# A fitted model's guesses for possibly hypothetical materials (not first-principles results)

Calculations on AgCu2SbO4 (P2/c) with ML-r2SCAN yield a static ε_r of 10.